Properties predicted by machine learning (not calculations):

With ML-DFT-HSE06, we obtain for Ru4In4Ge4Sn in Pmm2 a predicted Eg of 0.0 eV.

Calculations on O5Sc5U in C2/m with ML-DFT-HSE06 yield a predicted Eg of 0.0 eV.

With ML-DFT-HSE06, we obtain for C10H18Cl4CoN4 in P-1 a predicted Eg of 4.2 eV.

Calculations on AgSe2Y in Amm2 with ML-DFT-HSE06 yield a predicted Eg of 0.9 eV.

Calculations on Rb27Mg5Si32 in P1 with ML-DFT-HSE06 yield a predicted Eg of 1.0 eV.

Calculations on La8Al7BiO24 in P-1 with ML-DFT-HSE06 yield a predicted Eg of 4.5 eV.

Calculations on BiS3Se3VZn2 in Cc with ML-DD-RSH-CAM with spin-orbit coupling yield a predicted Eg of 1.6 eV.

With ML-DFT-HSE06, we obtain for O48RuSb15Sc16 in R3m a predicted Eg of 2.3 eV.

Calculations on AlF5Na2 in Cmcm with ML-GW (G₀W₀@r2SCAN) yield a predicted Eg of 11.2 eV.

Calculations on KO8PrSe2 in P21/c with ML-DFT-HSE06 (remark: 4f levels left out) yield a predicted Eg of 6.0 eV.

With ML-DFT-HSE06, we obtain for AgGe6Nb3O20 in C2 a predicted Eg of 3.9 eV.

With ML-GW (G₀W₀@r2SCAN), we obtain for AlSb in F-43m a predicted Eg of 2.0 eV.

Calculations on ClNZr in Pmmn with ML-DFT-HSE06 yield a predicted Eg of 3.0 eV.

With ML-DFT-HSE06, we obtain for GaLi3O5Si in Pna21 a predicted Eg of 6.1 eV.

Calculations on Be6Ge2O12Ti in Pmmn with ML-DD-r2SCANH with spin-orbit coupling yield a predicted Eg of 6.7 eV.

With ML-DFT-HSE06, we obtain for GaLaSb2 in Pnma a predicted Eg of 0.0 eV.

Calculations on F7NbXe in P-1 with ML-DFT-HSE06 yield a predicted Eg of 5.0 eV.

Calculations on AlBi4N5 in Cm with ML-DFT-HSE06 yield a predicted Eg of 0.8 eV.

With ML-DFT-HSE06, we obtain for Cd2HgSe4Zn in I-42m a predicted Eg of 1.2 eV.

Calculations on AgO8ScW2 in P1 with ML-DD-RSH-CAM with spin-orbit coupling yield a predicted Eg of 4.2 eV.

With ML-DFT-HSE06, we obtain for BaO7OsRa2 in P4/n a predicted Eg of 1.9 eV.

Calculations on LiAgF5 in I-4 with ML-DFT-HSE06 yield a predicted Eg of 2.3 eV.

With ML-DFT-HSE06, we obtain for BaO6RbWY in P4/nmm a predicted Eg of 3.8 eV.

Calculations on BrCoTe in C2/m with ML-DFT-HSE06 yield a predicted Eg of 1.5 eV.